Al2SnO5 [Cmcm], interstitial C
functional: an ML model of the study of a defect (r2SCAN, against HSE06's band edges, with one trapped carrier's self-interaction removed)
remark: further charges may be stable
defect formation energy for a midgap Fermi level, minimized over the allowed atomic chemical potentials: 2.91 eV

Cu [Fm-3m], dilute Ge solute
functional: ML-DFT (r2SCAN)
enthalpy of solution from the pure element: 0.05 eV

Nb2Ti3Ag2O12 [#2]
functional: ML-hybrid DFT (HSE06)
remark: without LO-TO splitting
highest-frequency Γ mode without LO–TO splitting: 940 cm-1

Al0.86Zr0.14O0.769N0.534 glass
functional: ML-r2SCAN+rVV10
remark: a learned potential made the glass
energy of formation: -2.45 eV atom⁻¹